tetragonal PbF4 (001)/hexagonal MoS2 (0001) heterojunction | ML-r2SCAN+rVV10 with HSE06 band edges | ΔEv (PbF4 relative to MoS2): -3.64 eV
Mo3Ge/ZnS (001) contact | ML-DFT-r2SCAN | energy per unit interface area: 1.37 J m⁻²